Estimated by a model fitted to DFT

Within ML-predicted HSE06, the Ta_Hf-Li_i pair in monoclinic HfO2 [P21/c] is found to have a binding energy in the neutral charge state of 0.82 eV.